Approximate values from a learned model for materials that may not exist (not calculations).

| Compound | Symmetry | Functional | Estimated bandgap energy [eV] |
|---|---|---|---|
| Cu16ZrTi15O48 | P-1, no. 2 | ML-r2SCANh | 2.4 |
| CuGa2O4 | I41/amd, no. 141 | ML-r2SCANh | 2.5 |